Machine-learning estimates for materials that may not exist

Task: estimate the ML-HSE06 result for GaAl3Te6 (Pm).
Answer: high-frequency dielectric constant ε∞ 7.3

Q: What does ML-r2SCAN give for Nd2ScAlO6 (P2_1/c)?
A: The optical dielectric constant calculated with r2SCAN is 4.4.